Subject: CrLu2RuO6 (Pnma, No. 62) ML-estimated thermal conductivity κ
Hi, the value is 4.4 W/m·K.
For the model, CuHgS gets an ML-estimated thermal conductivity of 0.215 W/(m K).
Subject: SrRuS3 ML-estimated thermal conductivity k
Hi, the value is 2.70 W/(m K).
The standard ML-estimated thermal conductivity k of ZnHgO2 is 0.022 W/(cm K).
Keep in mind that the ML-estimated thermal conductivity of ZnGeSb2 is 0.075 W/(cm K).
Recall that the ML-estimated thermal conductivity k of TiFeSb is 13.1 W m⁻¹ K⁻¹.
Nominal ML-estimated heat conductivity of Tb2Cu12P7: 12.3 W m⁻¹ K⁻¹
The room-temperature ML-estimated heat conductivity in EuFe2As1.46P0.54 is 1.52 W/(m K).
Importantly, the ML-estimated coefficient of thermal conductivity of PtSbSeBr2 (Cmcm, No. 63) is 1.14 W/mK.
We study Cs2NaI3, whose ML-estimated thermal conductivity is 0.0061 W/(cm K).